Predictions of a model fitted to DFT for real and hypothetical materials (not calculations)

NaCdAlTe3 (space group C2221) by ML-r²SCAN+rVV10 → shear modulus of elasticity 10 GPa
ZnPtSe3 (space group Pmn21) by ML-DFT (r2SCAN) → hole effective mass mh* 0.8 m0